# Surrogate-model predictions for real and hypothetical materials

B2 rubidium chloride
functional: ML-r²SCAN+rVV10
remark: without LO-TO splitting
maximum zone-center phonon frequency (no LO-TO splitting): 118 cm⁻¹